These calculated values have been blurred a little, so none is exact.

Within the approximate r²SCAN approximation, the highest TS energy among impurity hops for nitrogen-vacancy-assisted migration of nitrogen-site phosphorus in WC-type NTa (P-6m2) takes the value 3.9 eV.
Density functional theory with approximate HSE06 puts the highest TS energy among impurity hops for F migration by the vacancy mechanism in Al2O3 (R-3c, corundum, on O's site, paired with a vacancy of O, charge +3) (remark: The guest and the vacancy have formal charges of one sign, so they may repel, and be kept together only by the definition) at about 1.46 eV.
Question: For Bi migration by the vacancy mechanism in C (Fd-3m, diamond-cubic, on C's site, paired with a vacancy of C, charge -1) (remark: r2SCAN's barrier changed by -0.99 eV from the smaller supercell to the larger, so it may not be converged in the cell's size), what is the highest TS energy among impurity hops in approximate HSE06? Answer: 10.5 eV.
For reference, the approximate r²SCAN highest TS energy among impurity hops for nickel-vacancy-assisted migration of nickel-site silver in orthorhombic NiSi (Pnma) is 1.3 eV.
The approximate r²SCAN functional places the highest TS energy among impurity hops for oxygen-vacancy-assisted migration of oxygen-site fluorine in anatase O2Ti (I41/amd, +3 charge state) (remark: The guest and the vacancy have formal charges of one sign, so they may repel, and be kept together only by the definition; The lowest form's or the saddle's largest moves, in the smaller cell and then in HSE06, add up to over 0.8 Å, so HSE06's value is less sure) at 0.48 eV.
In the case of titanium-vacancy-assisted migration of titanium-site silver in rock-salt NTi (Fm-3m), the highest TS energy among impurity hops from approximate r²SCAN is 1.04 eV.
Approximate r²SCAN predicts the highest TS energy among impurity hops for F migration by the vacancy mechanism in Y2O3 (Ia-3, bixbyite, on O's site, paired with a vacancy of O, charge +1) to be about 1.73 eV.
Entry for Sc migration by the vacancy mechanism in Ga2O3 (C2/m, β-phase, on Ga's site, paired with a vacancy of Ga, charge -3) (remark: r2SCAN's barrier changed by -0.47 eV from the smaller supercell to the larger, so it may not be converged in the cell's size): approximate HSE06 highest TS energy among impurity hops = about 2.04 eV.
In this work, the highest TS energy among impurity hops for Be migration by the vacancy mechanism in AlN (P63mc, wurtzite, on Al's site, paired with a vacancy of Al, charge -4) (remark: The guest and the vacancy have formal charges of one sign, so they may repel, and be kept together only by the definition) at the approximate HSE06 level is 1.72 eV.
For reference, the approximate r²SCAN highest TS energy among impurity hops for gallium-vacancy-assisted migration of gallium-site magnesium in zinc-blende GaSb (F-43m, -4 charge state) (remark: The guest and the vacancy have formal charges of one sign, so they may repel, and be kept together only by the definition; In r2SCAN a form with the empty site further from the guest, or the host further rearranged, lies up to 0.1 eV below the lowest compact form; The r2SCAN search in 128 sites also met a path whose top is at only about 1.6 eV) is about 1.01 eV.
Approximate HSE06 puts the highest TS energy among impurity hops for Be migration by the vacancy mechanism in MgO (Fm-3m, rock-salt, on Mg's site, paired with a vacancy of Mg, charge -2) at about 0.41 eV.
In approximate r²SCAN, the highest TS energy among impurity hops associated with silver-vacancy-assisted migration of silver-site zirconium in fcc Ag (Fm-3m) is about 1.16 eV.
Note that the approximate r²SCAN highest TS energy among impurity hops for lanthanum-vacancy-assisted migration of lanthanum-site magnesium in hexagonal La2O3 (P-3m1, -4 charge state) (remark: The guest and the vacancy have formal charges of one sign, so they may repel, and be kept together only by the definition) is 1.33 eV.
When gallium-vacancy-assisted migration of gallium-site yttrium in β-Ga2O3 (C2/m, -3 charge state) (remark: r2SCAN's barrier changed by +0.34 eV from the smaller supercell to the larger, so it may not be converged in the cell's size; In r2SCAN a form with the empty site further from the guest, or the host further rearranged, lies up to 0.2 eV below the lowest compact form) is treated with approximate HSE06, the highest TS energy among impurity hops is 1.14 eV.
Q: What is the approximate r²SCAN highest TS energy among impurity hops for F migration by the vacancy mechanism in MgO (Fm-3m, rock-salt, on O's site, paired with a vacancy of O, charge +3) (remark: The guest and the vacancy have formal charges of one sign, so they may repel, and be kept together only by the definition)? A: about 1.33 eV.
Checked the approximate HSE06 highest TS energy among impurity hops for Se migration by the vacancy mechanism in ZnS (F-43m, zinc-blende, on S's site, paired with a vacancy of S, charge +2) and got about 1.55 eV.
If approximate r²SCAN is used for tantalum-vacancy-assisted migration of tantalum-site chromium in rock-salt CTa (Fm-3m) (remark: The lowest form has the vacancy as far from the guest as the definition allows, so they may repel, and be kept together only by the definition), the resulting highest TS energy among impurity hops is 3.17 eV.
